Properties predicted by machine learning for possibly hypothetical materials (not first-principles results):

Task: estimate the ML-r2SCAN+U result for orthorhombic AgMnVO4 in Cmcm, orthorhombic.
Answer: predicted Eg 2.05 eV